In2Ca3P4 (space group Pnnm, No. 58), at 300 K by ML-DFT-r2SCAN -> isotopically pure lattice thermal conductivity 2.50 W/(m K)
CsYSc3O7 (space group P-1), at 300 K by ML-DFT-r2SCAN -> isotopically pure lattice thermal conductivity 3.7 W/(m K)